Thanks — so Zr3Ge2 (zirconium germanide) has an ML-estimated electrical resistivity of 45 microhm-centimetres, right?
Thanks — so NaSiGa (space group P4/nmm, tetragonal) has an ML-estimated electrical resistivity of 530 microhm-centimetres, right?